At the ML-DFT (r2SCAN) level, Ca2SnO2Se2 (C2/m) (at 300 K) shows an anharmonic phonon line width in % of frequency (heat-capacity-weighted average) of 2.94.

At the ML-r2SCAN+rVV10 level, Cs2K2MgAs2 (P-1) (at 300 K) shows an anharmonic phonon line width in % of frequency (heat-capacity-weighted average) of 4.88.

At the ML-r2SCAN+rVV10 level, CsRbVSe₃ (C2/m) (T/K = 300) shows an anharmonic phonon line width in % of frequency (heat-capacity-weighted average) of 4.59.

According to ML-DFT (r2SCAN), Ca₂AcNbN₄ (Pmn2₁) (T/K = 300) has an anharmonic phonon line width in % of frequency (heat-capacity-weighted average) of 1.56.

According to ML-r2SCAN+rVV10, Ag₃Ga₃SiSe₈ (P-4) (T/K = 300) has an anharmonic phonon line width in % of frequency (heat-capacity-weighted average) of 3.95.

At the ML-DFT (r2SCAN) level, RbKBa5Nb8O26 (P4/mmm) (at 300 K) shows an anharmonic phonon line width in % of frequency (heat-capacity-weighted average) of 4.34.

According to ML-r2SCAN+U+rVV10, P₉S₇O₁₄ (Pmmn) (T/K = 300) has an anharmonic phonon line width in % of frequency (heat-capacity-weighted average) of 1.96.

According to ML-r2SCAN+rVV10, Zn₂Ga₄SnGeAs₈ (R3m) (T/K = 300) has an anharmonic phonon line width in % of frequency (heat-capacity-weighted average) of 0.64.

According to ML-DFT (r2SCAN), BaSnV₂O₈ (C2/c) (T/K = 300) has an anharmonic phonon line width in % of frequency (heat-capacity-weighted average) of 4.01.

According to ML-DFT (r2SCAN), SrIn₂N₂ (P6₃/mmc) (T/K = 300) has an anharmonic phonon line width in % of frequency (heat-capacity-weighted average) of 1.22.

At the ML-r2SCAN+U level, Ba₂CeAsO₆ (C2/m) (T/K = 300) shows an anharmonic phonon line width in % of frequency (heat-capacity-weighted average) of 3.49.

At the ML-DFT (r2SCAN) level, La₅O₂NS₄ (C2/m) (T/K = 300) shows an anharmonic phonon line width in % of frequency (heat-capacity-weighted average) of 2.15.

According to ML-DFT (r2SCAN), BaAu₂F₈ (I422) (T/K = 300) has an anharmonic phonon line width in % of frequency (heat-capacity-weighted average) of 6.25.

At the ML-r2SCAN+rVV10 level, ZnGa₂Se₄ (I-4) (T/K = 300) shows an anharmonic phonon line width in % of frequency (heat-capacity-weighted average) of 0.73.

According to ML-DFT (r2SCAN), NbBS4 (I41/amd) (at 300 K) has an anharmonic phonon line width in % of frequency (heat-capacity-weighted average) of 0.68.

At the ML-r2SCAN+U+rVV10 level, MgS₂O₆F₂ (P-3) (T/K = 300) shows an anharmonic phonon line width in % of frequency (heat-capacity-weighted average) of 4.05.